# Learned estimates of DFT results for real and hypothetical materials (not first-principles results)

Sc2TaRh9 [P4/mmm], (111) surface; ML-RPBE; RPBE Ead(OH) -0.75 eV
Sr3Co2N3 [I4/mmm], (103) surface; ML-RPBE; ΔE_H (RPBE) -0.73 eV
Sc2Ti3Ge3 [No. 193], (10-11)-oriented surface; ML-RPBE; ΔE_Cl (RPBE) -2.67 eV
Zr5TaN6 [No. 12], (1 0 -1)-oriented surface; an ML model of the study of adsorption in HSE06+D4 (starting from r2SCAN's structures); ΔE_ads of H (HSE06-D4) -0.64 eV
Zr2TiAl3 [No. 194], (10-10)-oriented surface; an ML model of the study of adsorption in HSE06+D4 (starting from r2SCAN's structures); ΔE_ads of F (HSE06-D4) -2.74 eV
ordered Ti0.5Zr0.5O2 [No. 65], (0 1 0)-oriented surface; ML-RPBE; RPBE Ead(CO) -0.21 eV
SrCdZr2O6 [No. 11], (1 2 1)-oriented surface; ML-RPBE; ΔE_H (RPBE) 0.32 eV
MgPd6Sb2 [P-62m], (10-10) surface; ML-RPBE; RPBE Ead(OH) 0.14 eV
Cs2Cd2Po2S [No. 12], (0 0 1)-oriented surface; an ML model of the study of adsorption in HSE06 (starting from r2SCAN's structures); ΔE_ads(CO) at the HSE06 level -0.07 eV
BAlAs2 [No. 115], (2 1 0)-oriented surface; ML-RPBE; ΔE_H (RPBE) -0.19 eV
Sc4Ni3Pd [No. 123], (1 0 4)-oriented surface; ML-RPBE; RPBE Ead(CO) -1.60 eV
MgBaIn [Imma], (001) surface; ML-RPBE; RPBE Ead(CO) -0.69 eV
sodium tetrathioantimonate (Na3SbS4) [No. 121], (3 1 0)-oriented surface; ML-DFT (r2SCAN); r²SCAN ΔE_ads(H) 0.36 eV
MnFe14Zn [No. 10], (1 1 1)-oriented surface; ML-RPBE; ΔE_O (RPBE) -0.90 eV
Ti5Au2C3 [R-3m], (0001) surface; an ML model of the study of adsorption in HSE06 (starting from r2SCAN's structures); ΔE_ads(CO) at the HSE06 level -3.04 eV
Al2Ge2O7 [P-1], (010) surface; an ML model of the study of adsorption in HSE06 (starting from r2SCAN's structures); ΔE_ads(NH3) at the HSE06 level -1.37 eV
Ti3Ge [No. 86], (0 0 1)-oriented surface; an ML model of the study of adsorption in HSE06 (starting from r2SCAN's structures); DFT-HSE06 adsorption energy of atomic oxygen -3.44 eV
NbTi2CN2 [No. 156], (11-20)-oriented surface; ML-RPBE; ΔE_H (RPBE) -0.54 eV
ordered CsIrNiGe0.5Si0.5Sn [No. 5], (0 1 0)-oriented surface; an ML model of the study of adsorption in HSE06 (starting from r2SCAN's structures); DFT-HSE06 adsorption energy of atomic carbon 4.27 eV
NiMnTe6 [Pmma], (111) surface; ML-RPBE; ΔE_C (RPBE) 4.16 eV
Rb4Re2O9 [No. 5], (2 1 1)-oriented surface; an ML model of the study of adsorption in HSE06 (starting from r2SCAN's structures); ΔE_ads(OH) at the HSE06 level 1.58 eV
U7InB14C [No. 10], (1 0 0)-oriented surface; ML-DFT (r2SCAN); r²SCAN ΔE_ads(N) -1.99 eV
LaN6 [No. 221], (1 1 1)-oriented surface; ML-DFT (r2SCAN); OOH adsorption energy (r2SCAN) 3.62 eV
GaVO4 [C2/m], (001) surface; an ML model of the study of adsorption in HSE06+D4 (starting from r2SCAN's structures); E_ads of OH (HSE06+D4) 2.15 eV